Estimates for ideal, clean interfaces

- cubic ZrN(100)/hexagonal TaSi2(0001): ML-r²SCAN+rVV10 work of interfacial separation 2.4 J m-2